Crystal	Space group	Method	Formation energy [eV per atom]
La2Pd2Ge	C2/c	ML-r2SCAN	-0.93
Sc3U6Te4O8	P-6, hexagonal	ML-PBEsol	-2.34
CaScAl14InO25	P2/c	ML-r2SCAN	-3.25
CuGe6H12C4N2	Aea2, orthorhombic	ML-r2SCAN+rVV10	-0.06
scandium nickel silicide Sc2Ni6Si	P-3m1, trigonal	ML-r2SCAN	-0.50
C4H5CuN2O3	P2_1/c, monoclinic	ML-r2SCAN+rVV10	-0.42
CrSb2S4Br	C2/m, monoclinic	ML-r2SCAN+rVV10	-0.60
Y4CoB4Ru3I12	Pbam, orthorhombic	ML-r2SCAN	-0.94
molybdenum tantalum carbide MoTa2C2	C2/c, monoclinic	ML-r2SCAN	-0.49
barium strontium telluride BaSrTe2	I-42d, tetragonal	ML-r2SCAN+rVV10	-1.88
Si6ZrSn	Amm2, orthorhombic	ML-r2SCAN	-0.10
lanthanum silver oxide La3AgO5	Pm, monoclinic	ML-r2SCANh	-3.10
Nd-Rh-W compound NdRh3W	Pm-3m, cubic	ML-r2SCAN	-0.36
calcium lanthanum bismuth antimonide CaLa3Bi8Sb4	P4/mmm, tetragonal	ML-r2SCAN+rVV10	-0.62
Ag-Zr-Ir compound AgZr5Ir3	P321, trigonal	ML-r2SCAN	-0.71
lanthanum cobalt antimonide La2CoSb3	P2_1/m, monoclinic	ML-r2SCAN+rVV10	-0.94